Neural-network predictions for known or invented materials (not first-principles results).

[ML-r²SCAN with HSE06 band edges] SrZnPF (P4/nmm), La dopant on a Sr site, at the defect's most favorable μ limit (remark: further charges may be stable): ΔEf(q = 0) with the Fermi energy at the VBM = 0.7 eV